Values estimated by a neural network for possibly hypothetical materials.

ML-HSE06 hybrid DFT run on lead calcium oxide (PbCa₂O₄) in Imma finished: estimated band gap = 2.77 eV
ML-HSE06 hybrid DFT run on SeTeTi in P6₃mc finished: estimated band gap = 0.00 eV
ML-HSE06 hybrid DFT run on Cs3AuCl2 in Immm finished: estimated band gap = 4.12 eV
ML-HSE06 hybrid DFT run on rhodium nickel oxide (Rh₂Ni₂O₇) in Fd3̄m finished: estimated band gap = 0.00 eV
ML-HSE06 hybrid DFT run on Ag₈AlBa₈In₇Te₂₄ in P2₁/m finished: estimated band gap = 1.37 eV
ML-HSE06 hybrid DFT run on Al₃Bi₂FeO₁₂Y₂ in P1̄ finished: estimated band gap = 3.49 eV
ML-DD-r2SCANH with spin-orbit coupling run on Cs3BiSe4 in Pnma finished: estimated band gap = 2.71 eV
ML-GW (G0W0 from r2SCAN) run on Lu2CI2 in P-42m finished: estimated band gap = 1.31 eV
ML-HSE06 hybrid DFT run on GeInPPd₂ in I4mm finished: estimated band gap = 0.00 eV
ML-HSE06 hybrid DFT run on Ba2GaSnP in P21/m finished: estimated band gap = 0.13 eV
ML-HSE06 hybrid DFT run on Sr3WO6 in P21/c finished: estimated band gap = 4.54 eV
ML-G0W0 with spin-orbit coupling run on cadmium beryllium telluride (CdBe₂Te₃) in Fdd2 finished: estimated band gap = 2.97 eV
ML-HSE06 hybrid DFT run on HgAs2O6 in P-31m finished: estimated band gap = 2.61 eV
ML-HSE06 hybrid DFT run on Ca₂N₁₁Na₅Os₂Si₂ in P1̄ finished: estimated band gap = 2.30 eV
ML-HSE06 hybrid DFT run on CrO₂₆P₆Te₅ in R3m finished: estimated band gap = 2.50 eV
ML-HSE06 hybrid DFT run on barium europium palladium oxide (Ba₄EuPd₃O₁₂) in F4̄3m finished: estimated band gap = 0.00 eV
ML-HSE06 hybrid DFT run on potassium manganese fluoride (K₅Mn₃F₁₄) in Cccm finished: estimated band gap = 3.90 eV
ML-HSE06+D3 run on thallium silver aluminum telluride (TlAg₂AlTe₄) in I4̄ finished: estimated band gap = 0.88 eV
ML-HSE06 hybrid DFT run on AuTa2Se6 in C2/m finished: estimated band gap = 0.00 eV
ML-HSE06 hybrid DFT run on AmInO₆Te in P3̄1c finished: estimated band gap = 2.74 eV
ML-HSE06 hybrid DFT run on O₃Pd₁₆Se₂₁V₈ in R3m finished: estimated band gap = 0.00 eV
ML-G0W0 with spin-orbit coupling run on barium lanthanum vanadium oxide (Ba₂LaVO₆) in Fm3̄m finished: estimated band gap = 3.12 eV
ML-HSE06 hybrid DFT run on C₁₆H₁₂N₂O₅Zn in P2₁ finished: estimated band gap = 3.91 eV
ML-HSE06 hybrid DFT run on lithium scandium oxide (Li₃ScO₃) in R3̄c finished: estimated band gap = 6.03 eV